Surrogate-model predictions

Compound	Functional	Remark	Work of separation [J/m2]
tetragonal Ni3P(100)/tetragonal HgI2(001) stack	ML-r²SCAN+rVV10	this method failed a lab check: work of separation	1.09
tetragonal CrO2(100)/monoclinic Al2O3(100) stack	ML-r²SCAN+rVV10	this method failed a lab check: work of separation	0.8
tetragonal TiAl3(001)/hexagonal Nd(0001) stack	ML-r²SCAN+rVV10	-	2.62
rhombohedral Bi2Se3(0001)/rhombohedral RbSmO2(0001) stack	ML-r²SCAN+rVV10	-	0.35